1. CsPH (space group P1, No. 1): ML-HSE06 hybrid DFT predicted band gap 2.60 eV
2. C15H11FP2O3S (space group P-1, No. 2): ML-r2SCAN+rVV10 electron effective mass 6.9 m_e
3. Pna2_1 BiInO3(110)/I-42d CuInS2(101) stack: ML-r2SCAN+rVV10 with HSE06 band edges valence offset (film less substrate) -1.50 eV
4. NiTiO3 (space group Imm2), F on O's site: ML-HSE06 hybrid DFT (remark: further charges may be stable) transition level above valence band (0/-1) 3.55 eV